Surrogate-model predictions

- monoclinic HfO2 in P21/c, nitrogen atom occupying an oxygen site paired with an extra, interstitial cobalt atom: ML-predicted HSE06 complex binding energy for total charge +5 -0.69 eV
- α-Al2O3, one Zr atom in place of a host Al atom and Ag substituting for Al side by side: estimated HSE06 energy released by the reaction Ag_Al(0) + Zr_Al(+1) → Ag_Al–Zr_Al(+1) 0.48 eV
- diamond-cubic Ge in Fd-3m, N substituting for Ge paired with a Zn atom occupying a Ge site: estimated HSE06 neutral complex dissociation energy 1.72 eV
- anatase TiO2 in I41/amd, nearest-neighbour pair of one Zn atom in place of a host Ti atom and the Nb-on-Ti substitution: ML-HSE06 pair binding energy (Nb_Ti(+1) + Zn_Ti(+1) + h⁺ → Nb_Ti–Zn_Ti(+3)) 0.03 eV